Machine-learning estimates, not calculations

B$_{13}$C$_{2}$ (0001) (R$\bar{3}$m)/LaCu$_{2}$ (0001) (P6/mmm) by ML-estimated r²SCAN+rVV10 -> work of separation W$_{sep}$ 3.21 J/m^2
ScS (100) (Fm$\bar{3}$m)/CaTiO$_{3}$ (001) (Pnma) by ML-estimated r²SCAN+rVV10 (remark: this method failed a lab check: work of separation) -> work of separation W$_{sep}$ 1.19 J/m^2
Sr (0001) (P6$_{3}$/mmc)/TiSi$_{2}$ (001) (Fddd) by ML-estimated r²SCAN+rVV10 -> work of separation W$_{sep}$ 1.7 J/m^2
ScAl$_{3}$ (100) (Pm$\bar{3}$m)/Au (100) (Fm$\bar{3}$m) by ML-estimated r²SCAN+rVV10 -> work of separation W$_{sep}$ 3.46 J/m^2